Estimates, from a fitted model

Columns: ML-estimated band gap E_g [eV]; ML-estimated formation energy [eV per atom]; ML-estimated bulk modulus [gigapascals]; ML-estimated atomic volume [Å³ per atom]; ML-estimated total thermal conductivity [W/m·K]
Ga₂GeTe₂.₇₆S₀.₂₄ is 0.97, -0.44, 34, 28.7, 1.27
MoO1.2Se0.8 is 1.45, -1.50, 76, 15.02, 22.5
ErAgO₂ [R-3m] is 3.60, -2.53, 120, 15.87, 5.9
NiC2(ON)2 is 3.43, -0.49, 38, 11.90, 5.6
Pb₀.₃₆Ge₀.₆₄Se is 0.84, -0.39, 39, 25.4, 0.68
Ta₁₁(CuS₆)₅ is 0.87, -0.94, 55, 19.87, 4.09
Ca3GaAs3 is 1.11, -1.10, 51, 24.7, 1.81
Si2H7Al3Sb is 2.84, -0.10, 22, 15.36, 4.80
Cs2AgBi0.6Sb0.4Br6 is 2.15, -1.24, 23, 36.0, 0.333
Ba₃Bi₂WO₉ is 2.64, -2.38, 90, 16.17, 1.02
Cd₂Ge₀.₂Si₀.₈Te₄ is 1.38, -0.35, 32, 31.8, 0.93
GePbO₂ [Pnma] is 1.99, -1.37, 52, 16.73, 2.40
Ga₅AgTe₈ is 1.05, -0.42, 35, 30.3, 1.54
In₀.₀₄Ga₀.₉₆P [F-43m] is 2.27, -0.51, 80, 20.5, 37.6
ZnGa₃Ag₃GeSe₉ is 1.83, -0.53, 45, 24.0, 0.70
Li₅RuO₆ is 0.90, -1.77, 80, 8.72, 3.20